Estimates, from a fitted model

ML-estimated volume per atom [Å³ per atom]:
LiCu₂Sn: 14.69
Nb₅P: 16.88
KMnH₃C₃O₆: 11.97
Cl₅Cr₂KO₄: 22.3
rubidium dibromoiodide: 37.8
NaZn₂F₅: 11.99
Pd3Sb4(OBr)6: 22.7
K₂LiAg₃C₆N₆: 20.3
HfMnGa: 16.39
Ge₂Cu₁₀S₄Cl₇O₁₆: 15.86
AsC₂S₂N₃: 18.52
Ba₂LuIrO₆: 14.30
MnFe16: 11.93
MgSb: 27.2
Co₃Bi₄P₆O₂₄: 12.45
CuH₂Pb₆W₄O₂₀: 14.30
LiAlSe₃Cl₄O₆: 18.60
K₃Sn₅H₁₀Cl₃: 21.3
TiSiOs [#62]: 14.35
H₂Pb₄RuCl₆O₄: 19.39
Ba₆Lu₂Sb₃I₃O₁₂: 22.1
ZrAg₂O₃: 14.06
CeNO₃: 13.35
Ta₂H₃C₂Br₄: 17.84